Estimates, from a fitted model

Columns: ML-estimated band gap [eV]; ML-estimated Debye temperature [K]; ML-estimated modulus of compression [gigapascals]; ML-estimated energy of formation [eV/atom]; ML-estimated volume per atom [Å³]
P4/nmm CuAgSCl 1.73, 180, 48.7, -0.45, 19.7
Ba4Ga3.92Al0.08SnSe12 (#114) 2.14, 200, 33.5, -1.4, 29
ytterbium mercury phosphide YbHg2P2 0.70, 190, 64, -0.52, 22
cesium thallium oxide CsTlO2 2.31, 210, 74, -1.1, 18.9
Ag9 S19 Sb9 Sn1 1.68, 180, 29.0, -0.25, 23
In1 Pb1 Sb1 Te4 0.36, 160, 31.2, -0.29, 32
Ag1 S3 Sb1 Tl2 1.71, 140, 22.3, -0.32, 26
Nb2CoAg3Se12 0.80, 210, 44.7, -0.46, 23
terbium yttrium selenide TbYSe3 1.54, 240, 68, -2.1, 25
sodium magnesium calcium hydride NaMg0.92Ca0.08H3 4.69, 600, 38.0, -0.30, 11.4
Na3.6Pb6Ge3.4S16 2.16, 190, 27.4, -0.67, 25
Ca3 Na6 P4 S16 3.54, 290, 29.1, -1.2, 23
RbNd0.33Ce0.67P2S6 2.57, 220, 25.2, -1.2, 25
Cmc21 AlDy3S6 2.99, 300, 77, -2.1, 22
Dy4 Ge1 O4 S4 2.67, 340, 110, -2.8, 17.0
Ag2Al0.52Dy0.48InSe4 1.59, 180, 49.6, -0.72, 26